Predictions of a model fitted to DFT for known or invented materials.

With ML-r²SCAN, we obtain for tetragonal lanthanum platinum copper silicide LaPtCuSi₂ (space group I-4m2, no. 119) a stiffness coefficient c13 of 100 GPa. With ML-r²SCAN, we obtain for hexagonal AsCeIn₄NY (space group P6₃/mmc, no. 194) a stiffness coefficient c13 of 43 GPa. With ML-r²SCAN, we obtain for Zn2MnTh2O8 (space group C2/m) a stiffness coefficient c13 of 126 GPa. With ML-r²SCAN, we obtain for orthorhombic gallium germanide GaGe (space group Imm2, no. 44) a stiffness coefficient c13 of 35 GPa. With ML-r²SCAN, we obtain for orthorhombic Ta₂BaPt₃ intermetallic (space group Pmma, no. 51) a stiffness coefficient c13 of 71 GPa. Calculations on tetragonal Sr₈Ca₇YNi₈ intermetallic (space group I4/mmm, no. 139) with ML-r²SCAN yield a stiffness coefficient c13 of 16 GPa. With ML-r²SCAN, we obtain for CaLa7Zn16Ni14Au2 (space group I4/mmm) a stiffness coefficient c13 of 77 GPa. Calculations on tetragonal Er₂MnGa₈ intermetallic (space group P4/mmm, no. 123) with ML-r²SCAN yield a stiffness coefficient c13 of 49 GPa. Calculations on trigonal AgGe₆Ir₁₈La₃ (space group P3, no. 143) with ML-r²SCAN yield a stiffness coefficient c13 of 146 GPa. Calculations on monoclinic Ba₂Ag₅Zn₄ intermetallic (space group C2/m, no. 12) with ML-r²SCAN yield a stiffness coefficient c13 of 36 GPa. With ML-r²SCAN, we obtain for orthorhombic SrOsAl₂ intermetallic (space group Cmcm, no. 63) a stiffness coefficient c13 of 41 GPa. With ML-r²SCAN, we obtain for tetragonal indium nickel antimonide InNiSb₂ (space group P4/nmm, no. 129) a stiffness coefficient c13 of 48 GPa. With ML-r²SCAN, we obtain for monoclinic Ge₄La₃Sb₄ (space group P2/m, no. 10) a stiffness coefficient c13 of 37 GPa. Calculations on orthorhombic Ta₆TiMo₅ intermetallic (space group Immm, no. 71) with ML-r²SCAN yield a stiffness coefficient c13 of 162 GPa. Calculations on ReRbO4 (space group C2/c) with ML-r2SCAN+U yield a stiffness coefficient c13 of 14 GPa. Calculations on orthorhombic AlNiRhPt intermetallic (space group Pmmm, no. 47) with ML-r²SCAN yield a stiffness coefficient c13 of 182 GPa. Calculations on orthorhombic rubidium calcium manganese oxide RbCaMnO₄ (space group Pnma, no. 62) with ML-r2SCAN+U yield a stiffness coefficient c13 of 39 GPa. With ML-r²SCAN, we obtain for orthorhombic Mg₆SnGa₅ intermetallic (space group Cmmm, no. 65) a stiffness coefficient c13 of 41 GPa. With ML-r2SCAN+rVV10, we obtain for monoclinic La₄O₃S₄ (space group C2/m, no. 12) a stiffness coefficient c13 of 48 GPa. With ML-r²SCAN, we obtain for monoclinic H₄N₂Na₄O₃Si (space group P2₁/c, no. 14) a stiffness coefficient c13 of 25 GPa. Calculations on Gd3Ni2 (space group C2/m) with ML-r²SCAN yield a stiffness coefficient c13 of 44 GPa. With ML-r²SCAN, we obtain for trigonal Hf₂NiCu₃In₂ intermetallic (space group P3m1, no. 156) a stiffness coefficient c13 of 85 GPa. With ML-r²SCAN, we obtain for MnNbCu6Te6Se2 (space group Cmm2) a stiffness coefficient c13 of 20 GPa. With ML-r2SCAN+rVV10, we obtain for C4H6Cl4Cu4N4 (space group P21/c) a stiffness coefficient c13 of 23 GPa. Calculations on orthorhombic titanium nickel antimonide TiNiSb₂ (space group Pnma, no. 62) with ML-r²SCAN yield a stiffness coefficient c13 of 65 GPa. Calculations on Hf3S4 (space group Cmmm) with ML-r²SCAN yield a stiffness coefficient c13 of 80 GPa. Calculations on K2Li2CeO4 (space group C2/m) with ML-r²SCAN yield a stiffness coefficient c13 of 35 GPa. With ML-r2SCAN+rVV10, we obtain for rhombohedral Bi₃GeTe₄Y₈ (space group R-3m, no. 166) a stiffness coefficient c13 of 46 GPa. Calculations on tetragonal Sr₂Mg intermetallic (space group I4/mmm, no. 139) with ML-r²SCAN yield a stiffness coefficient c13 of 12 GPa. Calculations on tetragonal MoRhW intermetallic (space group I4mm, no. 107) with ML-r²SCAN yield a stiffness coefficient c13 of 205 GPa. Calculations on Sc2Al2S5O5 (space group I-42m) with ML-r2SCAN+rVV10 and r2SCAN yield a stiffness coefficient c13 of 48 GPa. With ML-r²SCAN, we obtain for orthorhombic gadolinium yttrium oxide Gd₅Y₃O₁₂ (space group Pmmm, no. 47) a stiffness coefficient c13 of 100 GPa.